Output of a DFT surrogate for real and hypothetical materials (not first-principles results)

- Ti2O(PO4) (space group P-1), (01-1) surface: ML-DFT (r2SCAN) estimated surface gap 0.7 eV
- SrAu2Si2 (space group P4/nmm): ML-DFT (r2SCAN) magnetization M 0.00 Bohr magnetons per atom